Formula & Space group & Case & Theory & Remark & (0/1-) acceptor level above the valence band [eV] \\
\hline
Ag2HgSnF8 & P21 & Na on Sn's site & ML-HSE06 & further charges may be stable & 0.6 \\
BaRuSi3O9 & P-1, #2 & oxygen-site nitrogen & ML-r2SCAN with HSE06 band edges & further charges may be stable & 1.8 \\
CaH2P2O7 & C2/c & Li on Ca's site & ML-HSE06 & further charges may be stable & 1.3 \\
Cs4FeGa3S8 & P1, #1 & iron-site cobalt & ML-r2SCAN with HSE06 band edges & further charges may be stable & 1.7 \\
MgGa2O4 & Imma, #74 & magnesium-site lithium & ML-DD-RSH-CAM & further charges may be stable & 2.3 \\
K4MgP14 & P-1, #2 & potassium vacancy defect & ML-r2SCAN with HSE06 band edges & further charges may be stable & 0.5 \\
Gd11O15N & P1, #1 & nitrogen vacancy defect & ML-r2SCAN with HSE06 band edges & further charges may be stable & 3.8 \\
MnMoWSe4S2 & P-1, #2 & manganese antisite on the selenium site & ML-HSE06 & further charges may be stable & 0.6 \\
Cu2ZnGeS4 & Pmn21 & B on Ge's site & ML-HSE06 & further charges may be stable & 0.1 \\
Na5GeP3 & P21/c, #14 & phosphorus-site carbon & ML-DD-RSH-CAM & further charges may be stable & 1.2 \\
YCuS2 & C2/m, #12 & yttrium-site zirconium & ML-HSE06 & further charges may be stable & 2.3 \\
Ag2CdGeTe3S & Cm, #8 & germanium-site chromium & ML-DD-RSH-CAM & further charges may be stable & 0.4 \\